Estimates for ideal, clean interfaces

Compound	Functional	Remark	Ideal work of separation (W_sep) [J/m²]
Ru(0001)/HfS₂(0001)	ML-predicted r2SCAN+rVV10	this method failed a lab check: work of separation	1.51
InGaP₂(100) [zincblende (110)]/SnO₂(110)	ML-predicted r2SCAN+rVV10	-	1.42
Fddd TiSi2(001) on R-3m B13C2(0001)	ML-predicted r2SCAN+rVV10	-	3.5
I4/mmm Y2BiO2(001) on P-43m Cu3TaS4(100)	ML-predicted r2SCAN+rVV10	this method failed a lab check: work of separation	1.96